Within ML-r2SCAN, Au2 Rh1 Si3 (space group #69) is found to have a formation energy from the elements of -0.17 eV atom⁻¹.